A fitted model's guesses for materials that may not exist.

With ML-r²SCAN, we obtain for a-N0.51W0.43Fe0.06 (remark: a learned potential made the glass; the modulus is about 15% above a fully relaxed glass's) a Young's modulus of 199 GPa.
With ML-r²SCAN, we obtain for Li3GeBO5 in P2_1/c (T/K = 300) a lattice contribution to thermal conductivity in the isotopically pure limit of 9 W/(m·K).
With ML-r²SCAN, we obtain for an amorphous SiO2/HfO2 stack with an oxide layer whose cations are 75% beryllium and 25% magnesium (remark: a learned potential made the glass; this method failed a lab check; the HfO2 is largely crystalline) a ΔVth of -0.03 V.
Calculations on Fe5Zr2GdAsP4 in Pm with ML-r2SCAN+rVV10 yield an enthalpy of formation of -0.9 eV/atom.
With ML-HSE06 + SOC, we obtain for the InP0.5As0.5/In0.4375Al0.5625As0.5P0.5 heterojunction on a (001) InP substrate (remark: this method failed a lab check) a conduction band discontinuity ΔEc (positive if higher in In0.4375Al0.5625As0.5P0.5) of 0.7 eV.
Calculations on a-Bi0.81Te0.19O1.59 with ML-r²SCAN (remark: a learned potential made the glass) yield an ε(0) of 26.
With ML-HSE06 on a learned potential's paths, we obtain for Se_i diffusion in MnCdSe2 in R3m (path: the easiest) a migration energy of 0.4 eV.
With ML-r²SCAN, we obtain for Sr3GeO5 (112) in I4/mcm (from the bulk band edges) an ionization potential of 2.7 eV.